These calculated values have been blurred a little, so none is exact.

The entry for a complex of a hafnium-for-aluminum substitution and a carbon-for-aluminum substitution (Hf<sub>Al</sub>–C<sub>Al</sub>) in corundum (Al<sub>2</sub>O<sub>3</sub>) (remark: C_Al–Hf_Al(0) has rearranged away from the named sites) records the approximate r²SCAN metastable (+/0) CTL above the VBM as 3.5 eV.
For the highest TS energy among impurity hops of diffusion of the Sc<sub>Ti</sub>-V<sub>Ti</sub> complex in tetragonal TiO<sub>2</sub> (P4<sub>2</sub>/mnm, rutile, 5- charge state) (remark: The guest and the vacancy have formal charges of one sign, so they may repel, and be kept together only by the definition), approximate HSE yields about 1.73 eV.
The predicted valence-band offset (ZnSe minus KO) for KO(110) (Cmce) with a ZnSe(110) (F-43m) overlayer, using approximate r²SCAN+rVV10 with HSE06 band edges, is -0.74 eV.
According to approximate r²SCAN+rVV10 with HSE06 band edges, the conduction-band offset (PtSeS minus PdS<sub>2</sub>) for PtSeS/PdS<sub>2</sub> bilayer equals about -0.64 eV.
The approximate r²SCAN (Ansatz, unrelaxed) number for the electron Schottky barrier shift Δφ<sub>Bn</sub> of B for Si in plane 2 (site 1, with 1 Ge and 3 Si as neighbours) at a contact of amorphous Ti0.50(Si,Ge)0.50 on Si0.5Ge0.5, sample 13 is about 0.12 eV.
